Crystal	Space group	Case	Method	Result
Zn2Co3AlS8	R3	-	ML-r2SCAN, averaged at 300 K, over all directions	average hole effective mass 2.39 m₀
Ag2CrO6P	C2/m	-	ML-r2SCAN+U	effective mass of holes 4.2 m₀
C14H18N4	Pc	(012) surface plane	ML-r2SCAN+U	IP 5.20 eV
Zn2HgCdSe4	I-42m	-	ML-r2SCAN	electronic part of the relative permittivity (εel) 7.57